## amorphous Sb70Y24Al6 oxide
ML-DFT-HSE06 results
remark: a learned potential made the glass
estimated Eg (with band tails): 3.8 eV

## MoRh₆Ta (P6̄m2)
ML-DFT-r2SCAN results
K0: 295 GPa